Machine-learning estimates, not calculations

Crystal	Space group	Case	Functional	Result
WS2	P63/mmc	interstitial In with charge +3, bulk 2H	ML-estimated r2SCAN	kinetic barrier to long-range diffusion 1.3 eV
3C-SiC	-	As(Si) diffusing via V(Si) in the +2 charge state	ML-estimated r2SCAN	migration barrier 6.02 eV
zinc-blende GaP	-	Zr_int with charge +1	ML-estimated r2SCAN	migration barrier 1.99 eV
InP	F-43m	C_i in the +4 charge state, zinc-blende	estimated r2SCAN	migration barrier 1.78 eV
HfO2	P21/c	B migration by the interstitial mechanism, monoclinic, charge -1	ML-estimated HSE06	migration barrier 1.89 eV
CaF2	-	0 state of Ge_Ca–V_Ca pair, fluorite-type	ML-estimated r2SCAN	long-range migration barrier 2.03 eV
litharge-type SnO	-	interstitial W atoms, q = 0	ML-estimated HSE06	migration barrier 1.21 eV
BAs	F-43m	vacancy-mediated Y diffusion, zinc-blende, on B's site, paired with a vacancy of B, charge +3	ML-r2SCAN	diffusion barrier 3.9 eV
zinc-blende ZnSe	-	+1 state of mobile interstitial Fe	ML-predicted r2SCAN	activation energy for migration 0.37 eV
Cu2O	Pn-3m	interstitial Ru diffusion, cuprite, charge +2	ML-HSE06	migration barrier 1.18 eV
ZrO2	-	interstitial Bi carrying total charge +5, tetragonal	ML-estimated r2SCAN	diffusion barrier 2.67 eV
Si	Fd-3m	-2 state of the interstitial C atom, diamond-cubic	ML-estimated r2SCAN	kinetic barrier to long-range diffusion 0.57 eV
LaAlO3	R-3c	+6 state of W_int, rhombohedral	ML-r2SCAN	migration barrier 3.69 eV
BeO	-	-2 state of the Sr_Be-V_Be pair, wurtzite	ML-HSE06	migration barrier 2.36 eV
YOF	R-3m	Fe in interstitial configuration in charge state 0, rhombohedral	estimated r2SCAN	migration barrier 1.86 eV
rutile TiO2	-	W on interstitial sites [+2]	estimated r2SCAN	hopping barrier for long-range diffusion 1.76 eV
WSe2	-	Cr interstitial [+2], bulk 2H	ML-predicted HSE06	migration barrier 0.94 eV
GeO2	-	diffusing La interstitials carrying total charge +3, rutile	ML-estimated r2SCAN	long-range migration barrier 2.26 eV
Al2O3	-	Fe_Al bound to a nearest-neighbour Al vacancy in the -2 charge state, corundum	estimated HSE06	migration barrier 2.52 eV
ZrSiO4	-	vacancy-assisted C on O sites (with V_O) in the -2 charge state, zircon-type	ML-predicted HSE06	migration barrier 3.94 eV
AlN	P63mc	Fe_int(+3), wurtzite	ML-predicted r2SCAN	migration enthalpy 2.07 eV
HfZrO4	Pc	Sc migration by the interstitial mechanism, ordered ferroelectric, charge +1	estimated r2SCAN	energy barrier for diffusion (excluding formation) 2.11 eV
C	Fd-3m	Cu substituting C and migrating via a C vacancy in the -1 charge state, diamond-cubic	estimated r2SCAN	migration barrier 8.03 eV
ZnS	F-43m	vacancy-mediated La diffusion, zinc-blende, on Zn's site, paired with a vacancy of Zn, charge -1	ML-estimated HSE06	diffusion barrier 1.76 eV
SrTiO3	-	interstitial Mo [+4], tetragonal	ML-r2SCAN	migration enthalpy 2.02 eV
CdTe	F-43m	O_Te–V_Te pair with charge +2, zinc-blende	ML-estimated r2SCAN	hopping barrier for long-range diffusion 1.44 eV
TiN	Fm-3m	niobium hopping via vacancies, rock-salt, on N's site, paired with a vacancy of N	estimated r2SCAN	migration barrier 4.02 eV
ZnO	P63mc	Ba_Zn + V_Zn complex with charge -2, wurtzite	estimated r2SCAN	migration barrier 1.62 eV
Ru	P63/mmc	Ba_Ru–V_Ru complex, hcp	surrogate r2SCAN	long-range migration barrier 2.7 eV